Estimates for ideal, clean interfaces

rhombohedral KErTe<sub>2</sub>(10-11) covered by tetragonal HfSiS(001) by ML-estimated r2SCAN+rVV10 (remark: this method failed a lab check: work of separation) → work of separation 0.21 J m-2
cubic Pd(110) covered by cubic NiMnSb(110) by ML-estimated r2SCAN+rVV10 → work of separation 3.59 J m-2
Pnnm InS(100) on P-43m Cu3TaTe4(100) by ML-estimated r2SCAN+rVV10 → work of separation 0.37 J m-2
hexagonal Os(10-11) covered by tetragonal Hf<sub>2</sub>Ge(101) by ML-estimated r2SCAN+rVV10 → work of separation 4.92 J m-2
tetragonal BiOF(001) covered by orthorhombic Sb<sub>2</sub>S<sub>3</sub>(100) by ML-estimated r2SCAN+rVV10 → work of separation 0.26 J m-2
Im-3m Ta(111) on I-42d MgGeP2(001) by ML-estimated r2SCAN+rVV10 (remark: this method failed a lab check: work of separation) → work of separation 3.88 J m-2
Pnnm RuAs2(101) on P42/mnm MnO2(100) by ML-estimated r2SCAN+rVV10 → work of separation 1.46 J m-2
cubic TbHg(111) covered by hexagonal Os(0001) by ML-estimated r2SCAN+rVV10 → work of separation 3.37 J m-2
Be(0001)–Mo-ended Mo<sub>3</sub>Si(001) (A15 structure) interface by ML-estimated r2SCAN+rVV10 (remark: this method has passed no lab check, and failed one on pairs that react) → work of separation 3.26 J m-2
tetragonal Th<sub>2</sub>N<sub>2</sub>Te(101) covered by orthorhombic Zr<sub>2</sub>Se(100) by ML-estimated r2SCAN+rVV10 (remark: this method failed a lab check: work of separation) → work of separation 0.78 J m-2
tetragonal Bi<sub>2</sub>MgO<sub>6</sub>(100) covered by tetragonal VNi<sub>3</sub>(001) by ML-estimated r2SCAN+rVV10 (remark: this method failed a lab check: work of separation) → work of separation 5.39 J m-2
CoAl(110)–CaCO<sub>3</sub>(10−14) (calcite structure) interface by ML-estimated r2SCAN+rVV10 (remark: this method failed a lab check: a work of adhesion's change between two substrates) → work of separation 0.65 J m-2
tetragonal Zr<sub>2</sub>Si(211) covered by cubic Nb(110) by ML-estimated r2SCAN+rVV10 → work of separation 4.1 J m-2
cubic MgAl<sub>2</sub>O<sub>4</sub>(100) covered by cubic ZnTe(110) by ML-estimated r2SCAN+rVV10 → work of separation 0.92 J m-2
orthorhombic Rh<sub>2</sub>O<sub>3</sub>(100) covered by orthorhombic AlInN<sub>2</sub>(010) [wurtzite (10-10)] by ML-estimated r2SCAN+rVV10 → work of separation 1.93 J m-2
hexagonal NbB<sub>2</sub>(0001) covered by hexagonal AlB<sub>2</sub>(10-11) by ML-estimated r2SCAN+rVV10 → work of separation 4.67 J m-2